A fitted model's guesses for possibly hypothetical materials:

Calculations on tetragonal Ag$_{6}$Mn$_{2}$BaP$_{11}$ (I4/mmm, tetragonal) with ML-DFT-r2SCAN yield a phonon free energy at 298 K of -16 meV per atom. With ML-DFT-r2SCAN, we obtain for Co4ZrS8 (F-43m) a phonon free energy at 298 K of 17 meV per atom. With ML-r2SCAN+U, we obtain for trigonal PbHg$_{2}$F$_{6}$ (P$\bar{3}$, trigonal) a phonon free energy at 298 K of -28 meV per atom. Calculations on cubic TlI (Pm$\bar{3}$m, cubic) with ML-r2SCAN+rVV10 yield a phonon free energy at 298 K of -100 meV per atom. Calculations on monoclinic La$_{8}$Sb$_{2}$SeSF$_{4}$ (C2/m, monoclinic) with ML-r2SCAN+rVV10 yield a phonon free energy at 298 K of -36 meV per atom. Calculations on orthorhombic RuBaCl$_{4}$O (Pnn2, orthorhombic) with ML-DFT-r2SCAN yield a phonon free energy at 298 K of -13 meV per atom. With ML-DFT-r2SCAN, we obtain for MgNi2Bi (P-4) a phonon free energy at 298 K of -33 meV per atom. With ML-DFT-r2SCAN, we obtain for monoclinic W$_{4}$Sc$_{9}$O$_{26}$ (C2/m, monoclinic) a phonon free energy at 298 K of 44 meV per atom. Calculations on hexagonal TaLi$_{3}$F$_{8}$ (P6$_{3}$mc, hexagonal) with ML-DFT-r2SCAN yield a phonon free energy at 298 K of 31 meV per atom. With ML-r2SCAN+U, we obtain for orthorhombic VYO$_{3}$ (Pnma, orthorhombic) a phonon free energy at 298 K of 43 meV per atom. Calculations on CaZn3Sn2 (C2/m) with ML-DFT-r2SCAN yield a phonon free energy at 298 K of -51 meV per atom. With ML-DFT-r2SCAN, we obtain for Sr3Co2SnGe4 (P-3m1) a phonon free energy at 298 K of -37 meV per atom. With ML-DFT-r2SCAN, we obtain for tetragonal IrRuSnO$_{6}$ (P4$_{2}$nm, tetragonal) a phonon free energy at 298 K of 54 meV per atom. Calculations on Ba9Ca3Mg3Ge2As14 (C2) with ML-r2SCAN+rVV10 yield a phonon free energy at 298 K of -43 meV per atom. Calculations on cubic Pd$_{6}$YLiO$_{8}$ (Pm$\bar{3}$, cubic) with ML-DFT-r2SCAN yield a phonon free energy at 298 K of 35 meV per atom. With ML-DFT-r2SCAN, we obtain for triclinic Fe$_{3}$InO$_{6}$ (P$\bar{1}$, triclinic) a phonon free energy at 298 K of 41 meV per atom.